single-layer phosphorene in contact with molybdenum(110) by ML-r2SCAN+rVV10 with HSE06 band edges (remark: this method failed a lab check) -> n-SBH 0.61 eV